ML estimates for materials that may not exist.

| Crystal | Theory | Remark | VBO (film − the substrate) [eV] |
|---|---|---|---|
| R-3m Bi2Te2S(0001) on P-62m CaAgAs(10-10) | ML-r2SCAN+rVV10 with HSE06 band edges | - | -1.36 |
| trigonal BaZnO2(10-10)/monoclinic HfO2(11-1) interface | ML-r2SCAN+rVV10 with HSE06 band edges | - | 0.58 |
| monoclinic ZrS3(001)/monoclinic ZnV2O6(10-1) interface | ML-r2SCAN+rVV10 with HSE06 band edges | - | 1.69 |
| cubic RbI(100)/wurtzite-kesterite Ag2ZnSiS4(010) interface | ML-r2SCAN+rVV10 with HSE06 band edges | - | -0.32 |
| α-Li2O(111)/rhombohedral MgCN2(01-12) interface | ML-r2SCAN+rVV10 with HSE06 band edges | - | 0.08 |
| rhombohedral KLuS2(10-14)/orthorhombic SiS2(100) interface | ML-r2SCAN+rVV10 with HSE06 band edges | - | 1.85 |
| rhombohedral IrF3(0001)/hexagonal MoSe2(0001) interface | ML-r2SCAN+rVV10 with HSE06 band edges | - | -0.30 |
| monoclinic HgCdO2(010)/half-Heusler YNiSb(110) interface | ML-r2SCAN+rVV10 with HSE06 band edges | - | -1.83 |
| P63mc BeO(11-20) on R3m CsGeI3(11-20) | ML-r2SCAN+rVV10 with HSE06 band edges | - | -3.01 |
| tetragonal AlInAs2(100) [zincblende (110)]/C-type Tm2O3(110) interface | ML-r2SCAN+rVV10 with HSE06 band edges | 4f levels left out | 2.77 |
| orthorhombic SiSe2(010)/tetragonal CsN3(112) interface | ML-r2SCAN+rVV10 with HSE06 band edges | - | -0.56 |
| I4/mcm Ba3SiO5(112) on Fm-3m SrSe(100) | ML-r2SCAN+rVV10 with HSE06 band edges | - | -0.37 |